| Formula | Method | Remark | n-type SBH [eV] |
|---|---|---|---|
| monolayer GeS on 1T-TaS2 | ML-r2SCAN+rVV10 with HSE06 band edges | this method failed a lab check | 1.94 |